Surrogate-model predictions

formula, method, remark, work of separation [J/m²]
Na4OI2(001) with an YB12(100) overlayer, surrogate r²SCAN+rVV10, this method failed a lab check: work of separation, 0.3
SrSn(010) with a Rh2P(111) overlayer, surrogate r²SCAN+rVV10, -, 1.6
SnTe(110) with a ScGe(010) overlayer, surrogate r²SCAN+rVV10, this method failed a lab check: work of separation, 1.1
I4/mmm Bi2O2Se(112) on R-3m LiCoO2(10-14), surrogate r²SCAN+rVV10, -, 0.8